Ta6InSb in Pm-3 was studied in ML-DFT (PBEsol), where its modulus of rigidity (G) equals 42.4 GPa.

a V<sub>2</sub>AlC/Si (001) Schottky junction was studied in ML-r2SCAN meta-GGA, where its interface energy E<sub>int</sub> equals 0.80 J m-2.

Sr<sub>8</sub>Pd<sub>23</sub>HfO<sub>32</sub> in I-4m2 was studied in ML-r2SCAN meta-GGA, where its formation energy equals -1.43 eV/atom.

Within ML-DFT-LDA, CaSc<sub>15</sub>Se<sub>8</sub>N<sub>8</sub> in Pm is found to have a formation energy of -2.01 eV/atom.

Within ML-HSE06 hybrid DFT, the magnesium difluoride (111) surface in Fm-3m (from the bulk band edges) is found to have a VBM depth below vacuum of 10.58 eV.

Within ML-r2SCAN meta-GGA, the W<sub>2</sub>MnB<sub>2</sub> (110) surface in P4/mbm is found to have a workfunction of 4.55 eV.

Within ML-r2SCAN meta-GGA, LaOs<sub>2</sub>Mg<sub>2</sub> in P4/nmm is found to have a formation energy of -0.02 eV/atom.

1L-MoSe<sub>2</sub> on a ZrSiTe electrode was studied in ML-r2SCAN+rVV10 with HSE06 band edges (remark: this method failed a lab check), where its E<sub>c</sub> − E<sub>F</sub> at the interface equals 1.16 eV.

Be2GeSiN4 in C2221 was studied in ML-r2SCAN meta-GGA (remark: without LO-TO splitting), where its highest-frequency Γ mode without LO–TO splitting equals 929 cm^-1.

InAs0.5625P0.4375/In0.75Ga0.25As on GaAs(001) was studied in ML-HSE06+SOC (remark: this method failed a lab check), where its band offset CBM(In<sub>0.75</sub>Ga<sub>0.25</sub>As) − CBM(InAs<sub>0.5625</sub>P<sub>0.4375</sub>) equals -0.13 eV.

Ba<sub>2</sub>SrTi<sub>6</sub>O<sub>12</sub>N<sub>2</sub> in P-3 was studied in ML-GW (G0W0@r2SCAN), where its predicted energy band gap equals 3.99 eV.

Within ML-HSE06+SOC, the InGaAs (In fraction 0.1875)/AlGaAs (Al fraction 0.25) heterojunction grown on InAs(001) (remark: this method failed a lab check) is found to have a band offset CBM(Al<sub>0.25</sub>Ga<sub>0.75</sub>As) − CBM(In<sub>0.1875</sub>Ga<sub>0.8125</sub>As) of 0.32 eV.

CrCoP<sub>2</sub> in Pmc2<sub>1</sub> was studied in ML-r2SCAN meta-GGA, where its free-carrier plasma frequency equals 2.09 eV.

MoS<sub>2</sub> (0001) [P6<sub>3</sub>/mmc] on Ag<sub>2</sub>SiS<sub>3</sub> (001) [P2<sub>1</sub>/c] was studied in ML-r2SCAN+rVV10 (remark: this method failed a lab check), where its work of separation equals 0.32 J m-2.

Within ML-r2SCAN+U, MnPb<sub>2</sub>SbO<sub>8</sub> in Cmmm is found to have a hole effective mass of 2.59 m_e.

Sr<sub>4</sub>ZnLu<sub>3</sub>O<sub>12</sub> in P-1 was studied in ML-r2SCAN meta-GGA, where its predicted energy band gap equals 0.00 eV.

The As<sub>O</sub> defect in lanthanum copper oxyselenide in P4/nmm was studied in ML-DD-RSH-CAM (remark: further charges may be stable), where its acceptor ionization energy (-/0) equals 1.10 eV.

Within ML-r2SCAN meta-GGA, the Mg<sub>3</sub>Ga<sub>2</sub>O<sub>6</sub> (100) surface in Cmc2<sub>1</sub> is found to have a VBM depth below vacuum of 6.32 eV.

Within ML-r2SCAN+rVV10 with HSE06 band edges, the As<sub>S</sub> defect in dirubidium disulfide in P-62m (Δμ at the growth limit of lowest defect ΔH<sub>f</sub>) (remark: further charges may be stable) is found to have a defect formation enthalpy with the Fermi energy at midgap of 2.28 eV.

Within ML-r2SCAN+rVV10 with HSE06 band edges, V (110)/antifluorite-structured Li<sub>2</sub>O (111) is found to have an E<sub>c</sub> − E<sub>F</sub> at the interface of 3.84 eV.

Within ML-HSE06+SOC, the Si/SiGe (Ge fraction 0.53125) heterojunction grown on Ge(001) (remark: this method failed a lab check) is found to have a band offset CBM(Si<sub>0.46875</sub>Ge<sub>0.53125</sub>) − CBM(Si) of 0.46 eV.

The H<sub>i</sub> defect in scandium orthoborate in Pnma was studied in an ML model of the study of a defect (r2SCAN, against HSE06's band edges) (remark: further charges may be stable), where its ΔE<sub>f</sub> of the defect at midgap under optimal growth conditions for its formation equals 1.40 eV.

Ti2InC in R-3m was studied in ML-r2SCAN meta-GGA, where its free-carrier plasma frequency equals 3.70 eV.

Within ML-r2SCAN+rVV10, Rh (001)/N-ended TaN (11−21) (ε-TaN type) (remark: this method failed a lab check) is found to have a work of separation of 3.86 J m-2.

Within ML-r2SCAN+rVV10, KLiMnTeSe in C2/m is found to have an effective mass of electrons of 2.63 m_e.

Rb<sub>4</sub>FeBr<sub>6</sub> in R-3c was studied in ML-HSE06 hybrid DFT, where its high-frequency relative permittivity equals 2.82.

Within ML-r2SCAN meta-GGA, TiTc2N2 in P63/mmc is found to have a bulk modulus of 338 GPa.

Within ML-r2SCAN+rVV10, Ir (111)/tugarinovite-structured WO<sub>2</sub> (111) (remark: this method failed a lab check) is found to have a work of separation of 2.22 J m-2.

Nb vacancy diffusion in Nb<sub>6</sub>AsSeS<sub>6</sub> in P-6 (path: the easiest) was studied in ML-r2SCAN on a learned potential's paths, where its migration barrier equals 2.42 eV.

bilayer CrSbSe3 was studied in ML-r2SCAN+rVV10 (remark: this method failed a lab check), where its work of separation equals 0.314 J m-2.

Within ML-HSE06 hybrid DFT, In<sub>2</sub>BiSb<sub>2</sub>O<sub>3</sub>F<sub>9</sub> in P-1 is found to have a predicted energy band gap of 4.14 eV.

The Mo<sub>V</sub> defect in K<sub>3</sub>VO<sub>3</sub>S in P2<sub>1</sub>/m was studied in ML-r2SCAN with HSE06 band edges (remark: further charges may be stable), where its acceptor ionization energy (-/0) equals 4.35 eV.